- NiPSe3 (space group No. 2): ML-r2SCAN+rVV10 electron band mass 2.77 mₑ